Estimates for ideal, clean interfaces

Calculations on Pm-3m ZrRu(100) on P4132 Ta3Al2C(100) with surrogate r2SCAN+rVV10 yield an interfacial work of separation of 5.7 J m-2.
With surrogate r2SCAN+rVV10, we obtain for a NbO(100)/LiCl(100) junction (remark: this method failed a lab check: work of separation) an interfacial work of separation of 0.5 J m-2.
Calculations on V(110) on Ti-ended Ti2AlN(0001) (211 MAX structure) with surrogate r2SCAN+rVV10 (remark: this method has passed no lab check, and failed one on pairs that react) yield an interfacial work of separation of 5.1 J m-2.
Calculations on a ZrMo$_2$(110)/FePt(100) junction with surrogate r2SCAN+rVV10 yield an interfacial work of separation of 5.4 J m-2.
With surrogate r2SCAN+rVV10, we obtain for a MgO(100)/SrS$_2$(112) junction an interfacial work of separation of 0.6 J m-2.
With surrogate r2SCAN+rVV10, we obtain for Cmcm Pd3S(001) on Fdd2 Ag2O3(110) (remark: this method failed a lab check: work of separation) an interfacial work of separation of 2.7 J m-2.
With surrogate r2SCAN+rVV10, we obtain for a LaPd$_3$(111)/TaB$_2$(0001) junction an interfacial work of separation of 3.7 J m-2.
Calculations on a Ca(111)/TiAl(001) junction with surrogate r2SCAN+rVV10 yield an interfacial work of separation of 1.9 J m-2.
With surrogate r2SCAN+rVV10, we obtain for a W$_2$C(010)/TiH$_2$(101) junction an interfacial work of separation of 3.6 J m-2.
Calculations on a Zr$_5$Ge$_3$(10$\bar{1}$0)/CuGaSe$_2$(110) junction with surrogate r2SCAN+rVV10 (remark: this method failed a lab check: work of separation) yield an interfacial work of separation of 2.5 J m-2.
With surrogate r2SCAN+rVV10, we obtain for a Nb$_2$AlC(0001)/P(010) junction (remark: this method failed a lab check: work of separation) an interfacial work of separation of 3.1 J m-2.
Calculations on Ni(001) on top of LaScO$_3$(001) with surrogate r2SCAN+rVV10 (remark: this method failed a lab check: a work of adhesion's change between two substrates) yield an interfacial work of separation of 1.8 J m-2.